Estimates from a network trained on simulations (not simulated directly).

At the ML-r2SCAN+rVV10 level, melt-quenched amorphous Ge35Te45Se20 (remark: a learned potential made the glass) shows an elastic modulus of 21.2 GPa.
At the ML-r2SCAN level, RbSbTe2 (R-3m) shows an enthalpy of formation of -0.61 eV atom⁻¹.
According to ML-r2SCAN+rVV10, melt-quenched amorphous Al0.62Ti0.26Si0.12O0.953N0.491 (remark: a learned potential made the glass) has an energy of formation from the elements of -2.54 eV atom⁻¹.
According to an ML model of a learned potential, amorphous Si73Sr19Mg8 oxide has a density of 2.74 g cm⁻³.